None of the values below was calculated or measured; each is a machine-learned estimate of what the named method would yield. Some random noise has been added.

Modelling Ti substituting for Mo next to an added Zn atom on top of the layer in 1L MoSe₂ with estimated HSE06 hybrid DFT, one finds that the binding energy (cost of moving the two defects far apart, all species neutral) is 1.9 eV.
Density functional theory with estimated HSE06 hybrid DFT puts the binding energy Eb (neutral pair from neutral constituents, positive if bound) for the copper-antimony pair (Cu_Mg–Sb_O) in B1 magnesium monoxide at about 1.7 eV.
With exchange and correlation described by estimated HSE06 hybrid DFT, the pairing energy for neutral defects (energy released on pairing) for the P-vacancy pair (P_Al–V_Al) in rhombohedral AlLaO3 is 6.5 eV.
With estimated HSE06 hybrid DFT, the pairing energy (energy cost of separating the pair) for neutral defects for a nearest-neighbor Vac$_\text{O}$–Cl$_\text{O}$ pair in cubic yttrium oxide is 0.0 eV.
Evaluating the binding energy (positive if they attract) (between neutral defects) for Sb on Te's site next to interstitial Na in zinc-blende CdTe (F-43m) with estimated HSE06 hybrid DFT gives 1.3 eV.
The predicted binding energy for a single Na atom replacing Mo as a nearest neighbour of Br at a site normally held by Se in 1L MoSe₂ (remark: all defects neutral), using estimated HSE06 hybrid DFT, is 2.5 eV.
Note on a Sb(Si)-Cl(i) pair in zircon-type hafnium silicate: binding energy (positive if they attract) (between neutral defects) with estimated HSE06 hybrid DFT is about 5.89 eV.
System: the sodium–sodium complex (Na_{i}–Na_{i}) in 3C-carborundum (F-43m, No. 216); functional: estimated HSE06 hybrid DFT; binding energy E_b (neutral defects, energy cost of separating the pair): about 1.51 eV.
Estimated HSE06 hybrid DFT puts the binding energy (positive if they attract) (between neutral defects) for S on As's site next to Si on As's site in zinc-blende GaAs (F-43m) at 1.19 eV.
This section concerns 1L MoS₂ containing a single Ru atom replacing Mo and Cl at a site normally held by S as nearest neighbours, whose neutral-state binding energy in estimated HSE06 hybrid DFT is 1.7 eV.
In this work, the association energy (energy cost of separating the pair) for neutral defects for a lanthanum vacancy adjacent to an aluminum interstitial defect in hexagonal La2O3 at the estimated HSE06 hybrid DFT level is about 7.5 eV.
For a barium–tellurium defect pair (Ba_{Zr}–Te_{O}) in zircon-type ZrSiO4, the binding energy Eb (positive means attraction) for neutral defects at the estimated HSE06 hybrid DFT level of theory is 2.40 eV.
Based on estimated HSE06 hybrid DFT, the association energy (> 0 is attractive) for neutral defects for C on Cu's site next to interstitial Mo in Cu2O (Pn-3m) is estimated at 2.4 eV.
